Compound	Symmetry	Case	Theory	Remark	Result
solid solution of gallium in iridium at a temperature of 450 K	-	-	ML-r2SCAN meta-GGA	-	free energy of segregation to grain boundaries -0.45 eV
rhombohedral LaScGeS	R-3m	neutral vacant S site, S-rich	ML-r2SCAN meta-GGA	-	formation energy 5.16 eV
interface of SrZrxSn1−xO3 (x = 0.25) with BaxSr1−xTiO3 (x = 0.5) on SmScO3(001)	-	-	an ML model of a dielectric-dependent hybrid+SOC	this method failed a lab check	electron barrier from the first layer into the second -1.32 eV
solid solution of strontium in copper at a temperature of 450 K	-	-	ML-r2SCAN meta-GGA	-	free energy of segregation to grain boundaries -1.99 eV
tetragonal AuAlTe2	I-42d	-	ML-HSE06+D3	-	predicted band gap 1.26 eV
matlockite-structured LaOBr(001)–Ni(001) interface	-	-	ML-r2SCAN+rVV10 with HSE06 band edges	-	electron barrier 1.42 eV
non-crystalline MgNH (atomic ratio Mg:N:H = 33:53:14, density 2.024 g/cm³)	-	-	ML-r2SCAN meta-GGA	a learned potential made the glass	static dielectric constant 8.9
triclinic Ta7Hf8TlRu16	P-1	(010) facet	ML-r2SCAN meta-GGA	-	work function 4.38 eV
tetragonal NbRh5Sn	P4/mmm	-	ML-r2SCAN meta-GGA	-	bulk modulus 220 GPa
K2SrBe2F8	R-3m	-	ML-r2SCAN meta-GGA	-	mean electron effective mass 0.58 m_e
cubic magnesium telluride	Fm-3m	(100) facet	ML-r2SCAN+rVV10	-	ionization energy 5.12 eV
monolayer GaTe on RuO2(110)	-	-	ML-r2SCAN+rVV10	-	unrelaxed work of separation 0.40 J/m²
pyrite-type ruthenium ditelluride	-	(100) facet	ML-r2SCAN meta-GGA	-	ionization energy 5.01 eV
monoclinic Na4TiSnO6	P21/m	-	ML-r2SCAN+U	-	formation energy -2.29 eV/atom
non-crystalline TaSbTeSe (atomic ratio Ta:Sb:Te:Se = 8:12:28:52)	-	-	ML-r2SCAN with HSE06's shift	a learned potential made the glass; this method failed a lab check	predicted Tauc gap 0.98 eV
Yb5Sc2In3Ga5Pt5	P4mm	-	ML-r2SCAN meta-GGA	-	plasma frequency 2.50 eV
Mn3PbCl8	R-3m	-	ML-r2SCAN+U+rVV10	-	mean electron effective mass 1.60 m_e
FeB-structured ZrSi(111)–Sr(111) interface	-	-	ML-r2SCAN+rVV10	this method failed a lab check	work of separation 1.61 J/m²
non-crystalline SiAsTeSe (atomic ratio Si:As:Te:Se = 11:33:14:42)	-	-	ML-HSE06 hybrid DFT	a learned potential made the glass	predicted gap without tail states 2.08 eV
Pt2Sn3 on GaAs(001)	-	-	ML-r2SCAN with HSE06 band edges	this method failed a lab check	electron barrier 0.76 eV
Ti3Ga3Sb2AsO18	C2/c	(42-1) surface, from the bulk band edges	ML-HSE06 hybrid DFT	-	ionization energy 8.73 eV
NbAg	Imma	(110) surface	ML-r2SCAN meta-GGA	-	surface energy 1.57 J/m2
hexagonal ThMo3Se8	P-6m2	Mo/Th site exchange, charge: 0	ML-r2SCAN+rVV10	-	energy to exchange two nearby atoms 3.08 eV
monoclinic Na2SnS3	C2/m	-	ML-r2SCAN meta-GGA	-	electronic permittivity 5.21